CaGa2(SeO3)4 in P-1 by ML-r2SCAN => mh* 6.8 m₀